A fitted model's guesses for real and hypothetical materials (not simulated directly)

Calculations on the junction between β-Ga₂O₃ and β-Ga₀.₇₅Al₁.₂₅O₃ on a (2̄01) β-Ga₂O₃ substrate with an ML model of a dielectric-dependent hybrid+SOC (remark: this method failed a lab check) yield a conduction band offset (second layer relative to the first layer) of 1.03 eV.
Calculations on F substituting for O (F_O) in MgPtMoO₆ in I4₁/amd, #141 with ML-HSE06 (remark: further charges may be stable) yield an acceptor ionization energy (0/−1) of 2.41 eV.
Calculations on a P6̄m2 WC(101̄0) contact on F4̄3m AlSb(100) with ML-r²SCAN+rVV10 with HSE06 band edges (remark: this method failed a lab check) yield an electron barrier height of 1.07 eV.
With ML-RPBE, we obtain for the (132) surface of Fe5Pt in Cmmm a RPBE adsorption energy of N of -0.68 eV.
With ML-r²SCAN+rVV10 with HSE06 band edges, we obtain for the Au(100)/PtS₂ monolayer junction (remark: this method failed a lab check) an electron barrier height of 0.91 eV.
With ML-r2SCAN, we obtain for LaScCu₂As₄ in P4mm, #99 an ω_p of 5.10 eV.
With ML-r²SCAN+U, we obtain for a neutral O vacancy in GeV13O18 in P1 (O-rich) an E_form of 5.05 eV.
Calculations on F4̄3m GaP(110) on a Pnma BaZrSe₃(010) substrate, coincidence cell 4 with ML-r²SCAN+rVV10 with HSE06 band edges yield a valence band offset (film relative to the substrate) of 0.00 eV.
With ML-r2SCAN, we obtain for Tb₂Mg₂SiAg₂S₈ in I4̄, #82 a r2SCAN electronic dielectric constant of 6.15.
Calculations on Gd₂YO₃ClF₂ in P3̄m1, #164 with ML-r²SCAN+rVV10 yield an electron effective mass m* of 5.8 m_e.
Calculations on the amorphous SiO₂/HfO₂ interface modified by an oxide layer of 75 at.% Sm and 25 at.% Pa on a cation basis with ML-r2SCAN (remark: a learned potential made the glass; this method failed a lab check; the HfO2 is largely crystalline) yield a ΔVt of -0.336 V.
Calculations on MgCdSeS in Pca2₁, #29 with ML-r²SCAN and r²SCAN+rVV10 yield a static dielectric constant of 7.7.
With ML-r²SCAN and r²SCAN+rVV10, we obtain for HfSe₂S in P2₁/m, #11 a static dielectric constant of 13.9.
With ML-r2SCAN, we obtain for a (011)-oriented surface of sodium tantalate (NaTaO₃) in Pnma, #62 an ionisation energy of 6.04 eV.
With ML-r²SCAN+rVV10, we obtain for P6₃/mmc MnAs(101̄0)/Pnma NiSi(111) (remark: this method failed a lab check) a work of interfacial separation of 2.13 J/m2.
With ML-r²SCAN+rVV10, we obtain for Co metallic glass (3.639 g/cc) (remark: a learned potential made the glass) a formation energy per atom of 0.38 eV atom⁻¹.